A fitted model's guesses for real and hypothetical materials (not calculations):

| formula | space group | system | functional | result |
|---|---|---|---|---|
| BaSm2O4 | C2 | - | ML-r²SCAN shifted to the HSE06 gap | refractive index extrapolated to infinite wavelength 1.94 |
| W3Fe2Si3 | P63/mcm | - | ML-r²SCAN | real part of the dielectric constant at a wavelength of 633 nm 3.4 |
| sodium dihydrogen phosphate | Fdd2 | (110) surface plane | ML-r²SCAN | predicted energy gap at the surface 5.79 eV |
| Sr2H2S | P-3m1 | - | ML-r²SCAN | predicted direct band gap with SOC 3.28 eV |
| ScIr2Zn2 | P21/m | - | ML-r²SCAN | unscreened plasma energy of the conduction electrons 3.94 eV |
| Y12CrGa3Fe2Rh6 | P4/mmm | - | ML-r²SCAN | volume-normalized absorption cross section of a small nanosphere in water (700–1350 nm) 6.88 μm²/μm³ |
| SrSnAuGa2 | Fd-3m | - | ML-r²SCAN | R(650 nm) 64.1 % |
| Ta2AuGa | P4/mmm | - | ML-r²SCAN | lowest-energy plasmon 17.1 eV |
| CaVSbO6 | P-31c | - | ML-r²SCAN | conduction-band effective mass parallel to the ab plane 1.01 m_0 |
| Ni6Mo2As2O17 | R32 | - | ML-r²SCAN+U | μ_0M_s 0.005 T |
| K2NiF4-type Sr2MnO4 | - | - | ML-r²SCAN+U | predicted band gap volume deformation potential -4.57 eV |
| Sc2SbSn3 | R-3m | - | ML-r²SCAN | elastic stiffness C13 44 GPa |